ML-r2SCAN with HSE06 band edges gives lithium incorporated on the strontium sublattice (Li$_{Sr}$) in trigonal SrCa$_2$O$_3$ (P-3m1, no. 164) (remark: further charges may be stable) an acceptor ionization energy (-/0) of 1.0 eV.
ML-HSE06 on a learned potential's paths predicts that migration of the lithium vacancy in trigonal LiCdFeF$_6$ (P321, no. 150) (ion charge: 1, path: the easiest) has a migration barrier of 0.7 eV.